At the ML-HSE06 level, C15H13Cl2NOS in P-1 shows an estimated band gap of 3.86 eV.